Estimated by a model fitted to DFT

surrogate r2SCAN+rVV10 gives Cu₂ZnGeS₄(110) (I4̄2m) covered by YB₄(001) (P4/mbm) (remark: this method failed a lab check: work of separation) a work of interfacial separation of 1.74 J/m2.

surrogate r2SCAN+rVV10 predicts that Ru₅Si₃(110) (Pbam) covered by Ba₃SnO(100) (Pm3̄m) has a work of interfacial separation of 2.24 J/m2.

surrogate r2SCAN+rVV10 gives Be(0001) on MgAl2O4(001) (spinel structure) (remark: this method failed a lab check: a work of adhesion's change between two substrates) a work of separation (WoS) of 0.65 J/m2.

surrogate r2SCAN+rVV10 predicts that GaSb(110) (F4̄3m) covered by HoHg(100) (Pm3̄m) (remark: this method failed a lab check: work of separation) has a work of interfacial separation of 2.12 J/m2.